Machine-learning estimates, not calculations

Task: estimate the ML-r2SCAN result for Sc_C + V_C complex, q = -1 in 3C-SiC.
Answer: rate-limiting migration barrier 5.09 eV

Q: What does ML-estimated HSE06 give for the Na_Hf-W_Hf pair in HfO2 (space group Pca21)?
A: The charge-neutral pair binding energy is 4.83 eV.

Task: estimate the surrogate HSE06 result for the Fe-on-Al substitution as a nearest neighbour of a single Be atom replacing Al in α-Al2O3 (remark: shallow levels aren't counted).
Answer: location of ε(+2/+1) above the valence band edge 0.39 eV